Calculated results with some random noise added

monoclinic HfO2, complex of H at an interstitial site and a single W atom replacing Hf at nearest-neighbour separation | approximate HSE06 | binding energy (positive if they attract) (Fermi level at mid-gap): -0.41 eV
4H-SiC, O_C-Si_C pair | approximate HSE06 | binding energy of the neutral pair: 1.67 eV
cubic Y2O3 (Ia-3), Al on Y's site next to Ge on Y's site | approximate HSE06 (remark: some electrons of Al_Y–Ge_Y(-5) may be the host's own; Al_Y–Ge_Y(-5) may not be converged; some electrons of Ge_Y(-3) may be the host's own) | binding energy at E_F = the conduction band's bottom: 0.41 eV
CuAu-I ordered InGaAs2 (P-4m2), Zn replacing a Ga atom paired with Zn replacing a Ga atom, an ordered alloy | approximate HSE06 | equilibrium binding energy at the conduction band's bottom: -0.45 eV
zircon, ZrSiO4, P_Si substitution beside F substituting for O | approximate HSE06 | fixed-charge binding energy (q = +2): -1.17 eV
wurtzite AlN (P63mc), Ti substituting for Al directly beside Ga substituting for Al | approximate HSE06 | binding energy with the Fermi level at the valence band's top: 0.36 eV
monoclinic Ga2O3, interstitial H atom and the Sn-on-Ga substitution on neighbouring sites | approximate HSE06 | complex binding energy with E_F at the host's own trapped hole's level: -0.46 eV
beta-Si3N4, vacant N site with O occupying one N site as its nearest neighbour | approximate HSE06 | binding energy (positive if they attract) (O_N(+1) + v_N(-1) → O_N–v_N(0)): 1.59 eV
α-quartz SiO2, C at a site normally held by Si next to Ga on the Si sublattice | approximate HSE06 | binding energy (positive if they attract) (between neutral defects): 1.3 eV
α-Al2O3, single Al vacancy next to Ge on the Al sublattice | approximate HSE06 (remark: Ge_Al–v_Al can rearrange into a lower defect; v_Al can rearrange into a lower defect) | binding energy of the 0 complex: 1.36 eV
diamond cubic Si (Fd-3m), complex of a single F interstitial and the B_Si substitutional defect at nearest-neighbour separation | approximate HSE06 | binding energy when E_F lies at mid-gap: 0.12 eV
wurtzite BeO, single Li atom replacing Be next to a vacancy on the Be sublattice | approximate HSE06 (remark: Li_Be–v_Be can rearrange into a lower defect) | binding energy associated with Li_Be(-1) + v_Be(+1) → Li_Be–v_Be(0): 1.05 eV
monoclinic ZrO2, nearest-neighbor pair of a H_i interstitial and Ca at a Zr site | approximate HSE06 (remark: the host may rearrange around Ca_Zr–H_i(+1); the host may rearrange around Ca_Zr(0)) | binding energy at E_F = the host's own trapped hole's level: 0.18 eV
zinc-blende SiGe, first-neighbour pair formed by Ga occupying one Si site and Ga on the Si sublattice, an ordered alloy | approximate HSE06 | energy gain upon Ga_Si(-1) + Ga_Si(-1) + 2 h⁺ → Ga_Si–Ga_Si(0): 0.25 eV
molybdenite (MoS2) (P63/mmc), V_Mo defect with the Re_Mo substitutional defect as its nearest neighbour | approximate HSE06 (remark: the donor level of Re_Mo is probably too deep) | binding energy with the Fermi level at mid-gap: 0.95 eV
diamond-cubic Ge, C at a site normally held by Ge and interstitial Li side by side | approximate HSE06 | binding energy (positive if they attract) (C_Ge(0) + Li_i(+1) → C_Ge–Li_i(+1)): -0.05 eV
Hf0.5Zr0.5O2 in hafnia's polar orthorhombic form, with Hf and Zr in alternate (001) planes, La on Hf's site next to a vacancy of O | approximate HSE06 | binding energy for all-neutral constituents: 4.29 eV
Cu2O (Pn-3m), Na on Cu's site next to Zn on Cu's site | approximate HSE06 | binding energy (positive if they attract) (Na_Cu(0) + Zn_Cu(+1) → Na_Cu–Zn_Cu(+1)): 0.08 eV
wurtzite ZnO, In_Zn-V_Zn pair | approximate HSE06 | binding energy for In_Zn(+1) + v_Zn(-1) → In_Zn–v_Zn(0): 0.6 eV
bixbyite In2O3, nearest-neighbour configuration of the Mg_In substitutional defect and the Al-on-In substitution | approximate HSE06 (remark: the host may rearrange around Al_In–Mg_In(+2); the host may rearrange around Mg_In(+1)) | stabilization energy of the pair in Al_In(+1) + Mg_In(+1) → Al_In–Mg_In(+2): 0.28 eV
zinc-blende ZnS, complex of an Ag atom occupying a Zn site and a missing S atom | approximate HSE06 | binding energy associated with Ag_Zn(-1) + v_S(+2) → Ag_Zn–v_S(+1): 1.41 eV
InGaZnO4 (P2/m), nearest-neighbor pair of a Si_Ga substitution and gallium in place of one zinc atom, an ordered alloy | approximate HSE06 | binding energy, neutral complex from neutral partners: -0.56 eV
2H-WS2 (P63/mmc), W vacancy as a nearest neighbour of substitutional O on the S site | approximate HSE06 | defect-pair binding energy for O_S(0) + v_W(0) → O_S–v_W(0): 0.48 eV
zinc-blende GaP (F-43m), Si substituting for Ga directly beside a single H interstitial | approximate HSE06 | binding energy (attraction positive) for Si_Ga(+1) + H_i(+1) → Si_Ga–H_i(+2): -0.13 eV